Approximate values: calculated results with some random noise added.

Going by approximate hybrid DFT (HSE06), the metastable transition level below conduction band (+1/0) for Ge on Si's site next to Si on N's site in β-Si3N4 (P63/m) (remark: Ge_Si–Si_N(+1) can rearrange into a lower defect; the host may rearrange around Ge_Si–Si_N(+1); Ge_Si–Si_N(0) can rearrange into a lower defect; Ge_Si–Si_N can rearrange into a lower defect) should be about 3.6 eV.
The approximate hybrid DFT (HSE06) prediction for the metastable transition level below conduction band (+2/+1) of the complex formed by a S-for-O substitution and an Al-for-Ga substitution in β-gallium sesquioxide (C2/m, #12) is 1.61 eV.
The table lists the approximate hybrid DFT (HSE06) metastable transition level below conduction band (-1/-2) for C on O's site next to Ti on Hf's site in HfO2 (Pca21) as 2.62 eV.
For the metastable transition level below conduction band (+1/0) of the complex formed by the H interstitial and the H interstitial in C-type yttrium sesquioxide, approximate hybrid DFT (HSE06) yields about 4.36 eV.
The approximate hybrid DFT (HSE06) metastable transition level below conduction band (-1/-2) for the complex formed by a La-for-Hf substitution and a Ca-for-Hf substitution in m-hafnium(IV) oxide (remark: the host may rearrange around Ca_Hf–La_Hf(-1)) is 3.4 eV.
In approximate hybrid DFT (HSE06), the metastable transition level below conduction band (+2/+1) associated with the complex formed by an Y-for-Zr substitution and a N-for-O substitution in zircon-type ZrSiO4 (remark: the host may rearrange around N_O–Y_Zr(+1)) is 5.45 eV.
Here the metastable transition level below conduction band (+2/+1) for F on O's site next to F on O's site in Si2N2O (Cmc21) is given by approximate hybrid DFT (HSE06) as 2.56 eV.
The approximate hybrid DFT (HSE06) value of the metastable transition level below conduction band (-1/-2) for an Y vacancy in cubic yttrium sesquioxide (Ia-3, #206) is about 4.2 eV.
The table lists the approximate hybrid DFT (HSE06) metastable transition level below conduction band (+2/+1) for F on O's site next to a vacancy of O in rutile SnO2 (P42/mnm) as 1.19 eV.
Note on the complex formed by a Cl-for-Te substitution and an Al-for-Zn substitution in zinc telluride (ZnTe) (F-43m, #216) (remark: Al_Zn–Cl_Te(-2) can rearrange into a lower defect; the host may rearrange around Al_Zn–Cl_Te(-2); Al_Zn–Cl_Te can rearrange into a lower defect): metastable transition level below conduction band (-1/-2) with approximate hybrid DFT (HSE06) is about -0.07 eV.
The approximate hybrid DFT (HSE06) prediction for the metastable transition level below conduction band (-2/-3) of the complex formed by the H interstitial and an O vacancy in ferroelectric orthorhombic hafnium(IV) oxide is 1.54 eV.
In the case of the complex formed by a Si vacancy and a Si vacancy in 3C-carborundum (F-43m, #216) (remark: v_Si–v_Si(-2) can rearrange into a lower defect), the metastable transition level below conduction band (-1/-2) from approximate hybrid DFT (HSE06) is about 0.74 eV.
Note on the complex formed by the F interstitial and substitutional Sn in diamond cubic elemental silicon (Fd-3m, #227): metastable transition level below conduction band (+1/0) with approximate hybrid DFT (HSE06) is about 0.3 eV.
The approximate hybrid DFT (HSE06) data give the metastable transition level below conduction band (0/-1) for the complex formed by substitutional Pt and substitutional N in diamond cubic elemental silicon (Fd-3m, #227) (remark: N_Si–Pt_Si(-1) has rearranged away from the named sites) as 0.60 eV.
The predicted metastable transition level below conduction band (+2/+1) for the complex formed by a Si-for-La substitution and a Si-for-La substitution in hexagonal lanthanum sesquioxide, using approximate hybrid DFT (HSE06), is 0.49 eV.
System: a S-for-O substitution in β-gallium sesquioxide; functional: approximate hybrid DFT (HSE06); metastable transition level below conduction band (+3/+2): 3.25 eV.
We report the approximate hybrid DFT (HSE06) metastable transition level below conduction band (0/-1) for the complex formed by the H interstitial and an O vacancy in C-type yttrium sesquioxide (remark: the atom fills the vacancy) as about 0.52 eV.
